Surrogate-model predictions

crystal, method, remark, work of separation per unit area [J m-2]
Ge(110) (Fd-3m)/SrN2O6(110) (Pa-3) interface, ML-estimated r²SCAN+rVV10, -, 0.35
Os(0001) (P6_3/mmc)/CsPbF3(100) (Pm-3m) interface, ML-estimated r²SCAN+rVV10, this method failed a lab check: work of separation, 0.86
Mg(0001) (P6_3/mmc)/FePt(100) (P4/mmm) interface, ML-estimated r²SCAN+rVV10, -, 3.29
Pm-3m ErMg(110) on P6/mmm LaCu2(10-11), ML-estimated r²SCAN+rVV10, -, 2.15
LaNi2(110) (Fd-3m)/V3Sn(100) (Pm-3n) interface, ML-estimated r²SCAN+rVV10, -, 3.34
P63mc CdS(0001)A on F-43m GaAs(111)B, ML-estimated r²SCAN+rVV10, -, 1.48
Ni(110) (Fm-3m)/LuPd(100) (Pm-3m) interface, ML-estimated r²SCAN+rVV10, -, 4.23
Pm-3m YZn(100) on Fm-3m NaCl(100), ML-estimated r²SCAN+rVV10, this method failed a lab check: work of separation, 0.4